Approximate values: calculated results with some random noise added.

In the case of a vacancy on the O sublattice (VO) in bromellite (BeO), the (2+/+) charge transition level above the VBM from approximate PBE0 is 4.57 eV.
Next is a Σ9(114) molybdenum bicrystal with oxygen occupying grain-boundary interstice 2, where approximate DFT (r2SCAN) puts the GB segregation energy E_seg per defect at about -1.74 eV.
Approximate PBE0 predicts the (2-/4-) charge transition level above the VBM for Sr on Hf's site next to a vacancy of O in HfO2 (Pca21) to be 5.97 eV.
In this work, the upper bound for the barrier height of long-range 3-D migration for migration of the Re(Ta)–V(Ta) pair in WC-type TaN (P6̄m2) at the approximate DFT (r2SCAN) level is 3.59 eV.
In this work, the shift in band alignment of Al₀.₂₅Ga₀.₇₅As with respect to GaAs for the B-for-Al or B-for-Ga substitution at the heterointerface of Al₀.₂₅Ga₀.₇₅As on (001)-oriented GaAs (1.56×10¹⁴ per cm²) at the approximate hybrid DFT (HSE06) level is about 0.00 eV.
Approximate hybrid DFT (HSE06) predicts the binding energy for neutral defects (> 0 is attractive) for a complex of a substitutional N dopant and a substitutional Bi dopant (NSi–BiSi) in Si to be about 1.8 eV.
Note on a complex of S replacing O and C replacing Si (SO–CSi) in quartz (SiO₂) (P3₂21) (remark: C_Si–S_O can rearrange into a lower defect): (+/0) charge transition level above the VBM with approximate hybrid DFT (HSE06) is 2.61 eV.
